{"compound": "Zn3Cu6Sn3Te6S4O2", "space_group": "C2, no. 5", "method": "ML-r2SCANh", "remark": "without LO-TO splitting", "top zone-centre optical mode [cm-1]": 451}
{"compound": "ZrNb3Fe4", "space_group": "R-3m", "method": "ML-r2SCAN", "estimated electronic band gap [eV]": 0.00}